Approximate values from a learned model for possibly hypothetical materials:

a-Al<sub>34.3</sub>Hf<sub>8.6</sub>O<sub>34.3</sub>N<sub>22.9</sub> was studied in ML-r²SCAN with HSE06's shift (remark: a learned potential made the glass; this method failed a lab check), where its refractive index at 633 nm equals 1.981.
a-Nb-La-Sr-O (cation ratio Nb:La:Sr = 61:32:7) was studied in ML-r²SCAN with HSE06's shift (remark: a learned potential made the glass; this method failed a lab check), where its refractive index at 633 nm equals 2.086.
amorphous In73Ga20Sn7 oxide was studied in ML-r²SCAN with HSE06's shift (remark: a learned potential made the glass; this method failed a lab check), where its refractive index at 633 nm equals 2.098.
Within ML-r²SCAN with HSE06's shift, amorphous Si63C22H8N7 at 2.580 g/cm³ (remark: a learned potential made the glass; this method failed a lab check) is found to have a refractive index at 633 nm of 3.42.
amorphous Fe78Al22 oxide was studied in ML-r²SCAN with HSE06's shift (remark: a learned potential made the glass; this method failed a lab check), where its refractive index at 633 nm equals 1.994.
Within ML-r²SCAN with HSE06's shift, a-Hf-Mg-Si-O (cation ratio Hf:Mg:Si = 54:33:13) (remark: a learned potential made the glass; this method failed a lab check) is found to have a refractive index at 633 nm of 1.910.
Within ML-r²SCAN with HSE06's shift, amorphous B69Al19Bi12 oxide (remark: a learned potential made the glass; this method failed a lab check) is found to have a refractive index at 633 nm of 1.659.
Within ML-r²SCAN with HSE06's shift, a-Zn-Ti-O (cation ratio Zn:Ti = 74:26) (remark: a learned potential made the glass; this method failed a lab check) is found to have a refractive index at 633 nm of 2.109.